# Machine-learning estimates for materials that may not exist

[ML-DFT-r2SCAN] orthorhombic Mg2Mn7Cu13Si3Ag14 (#59): plasma frequency = 4.43 eV